Surrogate-model predictions

Compound & Theory & Remark & Interface separation energy [J/m²] \\
\hline
hexagonal Pt2B(0001)/orthorhombic ZnSb(100) interface & ML-estimated r2SCAN+rVV10 & this method failed a lab check: work of separation & 2.28 \\
orthorhombic MgGeN2(100)/orthorhombic AlInN2(010) [wurtzite (10-10)] interface & ML-estimated r2SCAN+rVV10 & - & 3.64 \\
B2 ThTe(100)/rhombohedral CaCN2(01-12) interface & ML-estimated r2SCAN+rVV10 & this method failed a lab check: work of separation & 0.93 \\
tetragonal Nb5Se4(110)/tetragonal NbRu(101) interface & ML-estimated r2SCAN+rVV10 & - & 2.33 \\